CdRh2Se4 (space group I-4) by ML-HSE06 => high-frequency relative permittivity 12.0
amorphous La₂₉.₂Li₁₇.₉O₅₂.₈ by ML-r²SCAN+rVV10 (remark: a learned potential made the glass) => formation energy E_f -3.21 eV atom⁻¹
LiNb₃Ru₄(314) (space group I4/mmm) by ML-r²SCAN => workfunction 3.85 eV
interface between Pd₂B and InP(110) by ML-r²SCAN => interface energy per unit area 0.42 J m-2
amorphous Si67Al22Li11 oxide by ML-r²SCAN+rVV10 (remark: a learned potential made the glass) => formation energy E_f -2.98 eV atom⁻¹
Ni₂PbZr₂ (space group Cmmm) by ML-r²SCAN => enthalpy of formation -0.42 eV atom⁻¹
a-HfO₂ covered by Lu₃Hf by ML-r²SCAN (remark: a learned potential made the glass; this method failed a lab check) => effective work function 3.33 eV
La₂MgO₆Pt (space group P2₁/c), Br_O center by ML-r²SCAN with HSE06 band edges (remark: further charges may be stable) => ε(0/1-) − Ev 2.76 eV
amorphous Al17Te71S12 by ML-r²SCAN+D3 (remark: a learned potential made the glass) => energy of formation -0.18 eV atom⁻¹
amorphous Si₂₇.₅Zn₈.₇O₆₃.₈ by ML-r²SCAN (remark: a learned potential made the glass) => static dielectric constant ε0 5.14
CdO₈Tc₂ (space group P-3m1) by ML-r²SCAN+U => hole effective mass 4.1 mₑ
Al2TeO6 (space group P42/mnm) by ML-r²SCAN => high-frequency relative permittivity 3.56
C₂HfZr₃ (space group P4₃32) by ML-r²SCAN => predicted band-gap energy 0.00 eV
AlₓGa₁₋ₓAs (x = 0.875)/GaAs₁₋ₓPₓ (x = 0.625) heterostructure on a (001) GaAs substrate by ML-HSE06 with spin–orbit coupling (remark: this method failed a lab check) => VBM of Al₀.₈₇₅Ga₀.₁₂₅As relative to GaAs₀.₃₇₅P₀.₆₂₅ -0.34 eV
I₃Rb (space group Pnma), Hᵢ center by ML-r²SCAN+rVV10 with HSE06 band edges (remark: further charges may be stable) => ε(0/1-) − Ev 1.29 eV
Fm-3m LiCl(100) on P63/mmc MoS2(0001) by ML-r²SCAN+rVV10 with HSE06 band edges => VBM of LiCl relative to MoS₂ -2.20 eV